Estimated by a model fitted to DFT

wurtzite AlN (space group P63mc), Fe on Al's site next to Lu on Al's site by estimated DFT-HSE06 (remark: shallow levels aren't counted) → E(+1/0) - E<sub>VBM</sub> 0.52 eV
monoclinic ZrO<sub>2</sub>, complex formed by a substitutional barium impurity at the zirconium site and a substitutional tantalum impurity at the zirconium site by estimated DFT-HSE06 (remark: shallow levels aren't counted) → E(+1/−1) - E<sub>VBM</sub> 1.43 eV
theta-Al<sub>2</sub>O<sub>3</sub>, complex formed by a substitutional hafnium impurity at the aluminum site and a substitutional rhenium impurity at the aluminum site by ML-DFT-HSE06 (remark: shallow levels aren't counted) → E(−1/−2) - E<sub>VBM</sub> 6.23 eV
c-Si, complex formed by a gold substitutional and a ruthenium substitutional by ML-predicted DFT-HSE06 (remark: shallow levels aren't counted) → E(+1/0) - E<sub>VBM</sub> 0.58 eV
c-BN, complex formed by a substitutional chlorine impurity at the nitrogen site and a substitutional strontium impurity at the boron site by ML-predicted DFT-HSE06 (remark: shallow levels aren't counted) → E(+2/+1) - E<sub>VBM</sub> 0.46 eV
cubic diamond (C), complex formed by a silver substitutional and an oxygen substitutional by ML-DFT-HSE06 (remark: shallow levels aren't counted) → E(+1/0) - E<sub>VBM</sub> 1.33 eV
α-quartz SiO2 (space group P3221), B on Si's site next to K on Si's site by surrogate DFT-HSE06 (remark: shallow levels aren't counted) → E(+1/0) - E<sub>VBM</sub> 1.09 eV
HfZrO4 (space group Pc), Re on Hf's site next to Y on Hf's site, an ordered alloy by surrogate DFT-HSE06 (remark: shallow levels aren't counted) → acceptor ionization energy (0/−1) 3.88 eV